Calculated results with some random noise added

{"compound": "CuAu-type InGaAs2", "system": "complex of a vacancy left by a missing In atom and one Si atom in place of a host In atom at nearest-neighbour separation, an ordered alloy", "method": "approximate HSE06", "remark": "v_In can rearrange into a lower defect", "complex binding energy for total charge -2 [eV]": 0.96}
{"compound": "diamond-cubic Ge", "space_group": "Fd-3m", "system": "indium substituting for germanium paired with nitrogen in place of one germanium atom", "method": "approximate HSE06", "binding energy (positive if they attract) (between neutral defects) [eV]": 1.1}